The following values are all machine-learning estimates of the named functional's results, rather than calculations or measurements. Some random noise has been added.

The ML-predicted HSE06 number for the E_b (neutral defects, positive = bound) of the Mn–vacancy complex (Mnᵢ–V(Mo)) in molybdenite (MoS₂) (P6₃/mmc) is 4.55 eV.
Checked the ML-predicted HSE06 E_bind (neutral pair from neutral constituents, positive means attraction) for hydrogen on the oxygen site neighboring carbon on the oxygen site (H_O–C_O) in rutile tin dioxide and got 0.6 eV.
Within the ML-predicted HSE06 approximation, the binding energy (neutral pair from neutral constituents, positive if bound) for substitutional bromine on the carbon site complexed with a copper interstitial defect (Br_C–Cu_i) in zincblende silicon carbide takes the value 0.0 eV.
The table lists the ML-predicted HSE06 complex binding energy for neutral defects (isolated defects minus complex) for a Co_{Ga}-Pt_{In} pair in CuAu-type In0.5Ga0.5As (atomically ordered alloy) as about 0.3 eV.
Turning to the F-Zn pair (F_As–Zn_i) in gallium(III) arsenide, the ML-predicted HSE06 binding energy (positive if they attract) (between neutral defects) amounts to 1.7 eV.
The short answer is that the ML-predicted HSE06 binding energy (neutral pair from neutral constituents, positive if bound) for Ta on Cu's site next to interstitial Mo in Cu2O (Pn-3m) is 1.36 eV.
